Compound & Space group & Functional & Optical constant n at 589 nm \\
\hline
K$_{2}$TlI$_{3}$ & Cmcm, #63 & ML-r2SCAN shifted to the HSE06 gap & 2.00 \\